ML estimates for known or invented materials (not calculations):

At the ML-HSEsol level, Mg$_{11}$Cd$_{4}$BeS$_{16}$ (I$\bar{4}$2m, #121) shows a predicted band gap of 3.73 eV.